Estimates, from a fitted model

Columns: ML-estimated energy gap [electron-volts]; ML-estimated Young's modulus [GPa]
Eu3P2S8 is 2.3 49.9
Na2C1.48Al0.52O4 is 4.7 64
elemental fluorine (F) is 6.1 8.9
C9H9Cl0.9F0.1O3 is 4.1 14.7
CoSbSe is 0.41 181
Nd5Si3N9 is 3.0 195
CsSrCl3 is 7.8 27.1
Pr2O2.7Ho0.3 is 2.0 137
Cd0.91In0.09S is 2.5 46.5
B3N8Sr5Ta is 2.9 92
Au3S3Y is 1.8 44.6
Pb1.6Ti0.4ErRuO6 is 1.3 112
ErS3Tm is 2.5 92
HfP6Se3N6O26 is 4.1 48.0
Ba0.92Sr0.08F2 is 10.3 66
Ce2GdClO4 is 2.7 122
Sr2Sm0.8Pr0.2NbO6 is 3.9 168
Cs2Fe2Bi3S3I11 is 1.3 17.4
B6H4O13Sr2 is 6.7 84
Ge0.16Mg2Sn0.84 is 0.36 76
Ba3MoO9Sb2 is 2.7 71
Sr0.99Eu0.01In2Se2S2 is 2.6 48.5
O4Rh2Sr is 1.7 179
Al0.7In0.3N is 3.7 253